Estimates from a network trained on simulations (not first-principles results)

[ML-DFT-r2SCAN] AlGaCu6Ag6Pd2 [C2/m]: plasma energy ħω_p = 6.53 eV
[ML-r²SCAN+rVV10] orthorhombic cadmium diphosphide (100) on tetragonal Sr4As2O(001) (remark: this method failed a lab check): work of separation = 0.81 J m-2
[ML-DFT-r2SCAN] (001)-oriented Fe5W2Ge surface [C2/m]: specific surface energy = 2.07 J m-2
[ML-r²SCAN with HSE06 band edges] Ta2AlC/aluminum phosphide (001) (remark: this method failed a lab check): electron Schottky barrier = 0.41 eV
[ML-DFT-HSE06] amorphous 40.7Al2O3·51.9SiO2·7.4La2O3 (remark: a learned potential made the glass): estimated band gap including tail states = 5.54 eV
[ML-r²SCAN+rVV10] (100)-oriented Sc4SBr6 surface [Pbam]: vacuum work function = 3.76 eV
[ML-r²SCAN+rVV10] monolayer α-In2Se3 (octahedral In down) on Co(10-10): ideal work of separation (unrelaxed) = 3.11 J m-2
[ML-DFT-r2SCAN] Sc4RuPd [P4/mmm]: formation enthalpy = -0.53 eV/atom
[ML-DFT-r2SCAN] Cs2PbO3 [P63/mcm]: ε_inf = 4.20
[ML-r²SCAN with HSE06 band edges] BiIrS [P213], Br_S defect (remark: further charges may be stable): transition level ε(+/0) measured from the VBM = 1.40 eV
[ML-DFT-r2SCAN] a-ZrO2 covered by Ag3Au (remark: a learned potential made the glass): work of separation W_sep without relaxation = 0.60 J m-2
[ML-DFT-r2SCAN] amorphous Mg35Sn33In32 oxide (remark: a learned potential made the glass): static relative permittivity = 14.2
[ML-r²SCAN+rVV10 with HSE06 band edges] LaPS4 [I41/acd], Zn_La defect, in the growth environment that most promotes this defect (remark: further charges may be stable): defect formation energy with E_F halfway between the VBM and CBM = 1.01 eV
[ML-DFT-r2SCAN] Sr7NiRu8F48 [Ibam]: estimated band gap = 0.47 eV
[ML-r²SCAN+U+rVV10] CrF5 [Pbcm]: G = 10.8 GPa
[ML-r²SCAN+U] Li2ZnNiF6 [P-1]: formation enthalpy = -2.74 eV/atom
[ML-DFT-r2SCAN] rhodium/β-Ga2O3(100): interfacial energy = 2.51 J m-2
[ML-DFT-r2SCAN] Ba2RuGa5Si [Cmcm]: formation enthalpy = -0.44 eV/atom
[an ML model of a learned potential] amorphous Si71Al21Ta8 oxynitride with 38% N: mass density = 3.24 g/cm3
[ML-BEEF-vdW, on RPBE's structures] (010)-oriented Ni12Au2HgSb5 surface [Fmm2]: adsorption energy ΔE_H calculated with the BEEF-vdW functional = -0.06 eV
[ML-HSE06 with spin–orbit coupling] aluminum arsenide/Al0.0625Ga0.9375As0.5625Sb0.4375 interface, strained to InP (001) (remark: this method failed a lab check): conduction band discontinuity ΔE_c (positive if higher in the second layer) = -0.09 eV
[ML-DFT-r2SCAN] a-ZrO2 covered by crystalline Ti3MoC4 (remark: a learned potential made the glass; this method failed a lab check): Φ_m,eff = 4.20 eV
[ML-DFT-r2SCAN] HfRhIrIn [F-43m], (110) surface: vacuum work function = 4.43 eV
[ML-DFT-HSE06] SrGaSn5 [Cm]: estimated band gap = 0.00 eV
[ML-DFT-r2SCAN] SrPd6Mg2 [Immm]: plasma energy ħω_p = 3.75 eV
[ML-DFT-r2SCAN] Cs2H6TeO6Cl2 [P21/c] (remark: without LO-TO splitting): highest phonon wavenumber at q = 0 (without LO–TO splitting) = 3562 cm⁻¹
[ML-r²SCAN+rVV10 with HSE06 band edges] orthorhombic Na2PtO2(011)/orthorhombic lanthanum gallate (001) interface, fit 2: valence band discontinuity ΔE_v (positive if higher in the film) = 2.28 eV
[ML-DFT-r2SCAN] (10-11)-oriented SrIn2As2 surface [P63/mmc]: specific surface energy = 0.75 J m-2
[ML-HSE06 with spin–orbit coupling] AlAs0.5Sb0.5/In0.875Ga0.125P interface, strained to InP (001) (remark: this method failed a lab check): conduction band discontinuity ΔE_c (positive if higher in the second layer) = -0.58 eV
[ML-DFT-r2SCAN] Sr3ZnSb2O9 [P-3m1]: electron band mass = 0.246 m_0
[ML-r²SCAN with hybrid band edges] SiGe/a-Al0.9Ta0.1O1.6 interface (remark: a learned potential made the glass; this method failed a lab check): conduction band discontinuity ΔE_c (positive if higher in the insulator) = 2.09 eV
[ML-HSE06 with spin–orbit coupling] ZnSe/AlAs on GaAs(001) (remark: this method failed a lab check): valence band discontinuity ΔE_v (positive if higher in the first layer) = -0.45 eV